Surrogate-model predictions

Al2O3 (C2/m), interstitial Ta diffusion, θ-phase, charge +5 | surrogate r2SCAN | hopping barrier for long-range diffusion: 2.49 eV
zircon, ZrSiO4, Br on interstitial sites with charge -1 | surrogate r2SCAN | hopping barrier for long-range diffusion: 0.2 eV
bixbyite Sc2O3, Pd on interstitial sites in the +2 charge state | surrogate HSE06 | rate-limiting migration barrier: 2 eV
germanium, Cr_i in charge state +3 | ML-estimated HSE06 | diffusion barrier: 0.96 eV
monoclinic ZrO2, Cr interstitial [+4] | ML-predicted HSE06 | kinetic barrier to long-range diffusion: 2.13 eV
MgO (Fm-3m), interstitial Cu diffusion, rock-salt, charge 0 | ML-estimated HSE06 | kinetic barrier to long-range diffusion: 0.46 eV
ZnSe (F-43m), cobalt migration by the interstitial mechanism, zinc-blende, charge +2 | ML-predicted HSE06 | long-range migration barrier: 0.42 eV
GaSb, Sr_Ga with a neighbouring V_Ga in charge state -2, zinc-blende | estimated HSE06 | hopping barrier for long-range diffusion: 2.25 eV
α-quartz SiO2, interstitial I atoms [-1] | ML-estimated HSE06 | migration barrier: 0.35 eV
GaP (F-43m), As atom at an interstitial site [+2], zinc-blende | ML-predicted r2SCAN | migration barrier: 1.08 eV